According to ML-HSE06, O35H4 (P-1) has a predicted band gap E_g of 1.7 eV.
According to ML-G0W0 with spin-orbit coupling, BaAlBTeO₆ (P2₁, no. 4) has a predicted band gap E_g of 5.9 eV.
At the ML-HSE06 level, Rb₆Mg₃Sn₂Pd₃S₁₆ (I4̄, no. 82) shows a predicted band gap E_g of 2.1 eV.
According to ML-HSE06, Ca₈P₄H₂O (I4/mmm, no. 139) has a predicted band gap E_g of 2.0 eV.